Q: What does ML-HSE06+SOC give for the junction between In₀.₈₇₅Ga₀.₁₂₅P and Al₀.₁₂₅Ga₀.₈₇₅As₀.₈₁₂₅Sb₀.₁₈₇₅ on GaAs(001) (remark: this method failed a lab check)?
A: The conduction-band offset (Al₀.₁₂₅Ga₀.₈₇₅As₀.₈₁₂₅Sb₀.₁₈₇₅ minus In₀.₈₇₅Ga₀.₁₂₅P) is 0.2 eV.

Q: What does ML-HSE06+SOC give for the junction between InAs₀.₈₁₂₅Sb₀.₁₈₇₅ and In₀.₇₅Al₀.₂₅As₀.₆₈₇₅Sb₀.₃₁₂₅ on In₀.₉₃₇₅Ga₀.₀₆₂₅P(110) (remark: this method failed a lab check)?
A: The conduction-band offset (In₀.₇₅Al₀.₂₅As₀.₆₈₇₅Sb₀.₃₁₂₅ minus InAs₀.₈₁₂₅Sb₀.₁₈₇₅) is 0.4 eV.

Task: estimate the ML-HSE06+SOC result for Al0.875Ga0.125As/In0.4375Al0.5625As0.25P0.75 on GaAs(001) (remark: this method failed a lab check).
Answer: conduction-band offset (In₀.₄₃₇₅Al₀.₅₆₂₅As₀.₂₅P₀.₇₅ minus Al₀.₈₇₅Ga₀.₁₂₅As) 0.0 eV

Task: estimate the ML-HSE06+SOC result for the junction between In₀.₅Ga₀.₅P and Al₀.₃₇₅Ga₀.₆₂₅As₀.₁₂₅P₀.₈₇₅ on In₀.₁₈₇₅Al₀.₆₈₇₅Ga₀.₁₂₅P(110) (remark: this method failed a lab check).
Answer: conduction-band offset (Al₀.₃₇₅Ga₀.₆₂₅As₀.₁₂₅P₀.₈₇₅ minus In₀.₅Ga₀.₅P) 0.0 eV